Cu$_{24}$Al$_7$Sb in Pm$\bar{3}$m, no. 221 was studied in ML-DFT-LDA, where its ΔH$_f$ equals -0.2 eV/atom. In$_2$AsP(110) with a FePt overlayer was studied in ML-r2SCAN meta-GGA, where its interfacial energy σ equals 1.0 J m⁻². Within ML-r2SCAN+rVV10, amorphous Se$_{49}$Ge$_{31}$As$_{20}$ (remark: a learned potential made the glass) is found to have a density ρ of 4.5 g cm⁻³. 2L-Nb$_2$AgS$_4$ was studied in ML-r2SCAN+rVV10 (remark: this method failed a lab check), where its work of adhesion (W$_{ad}$) equals 0.41 J m⁻².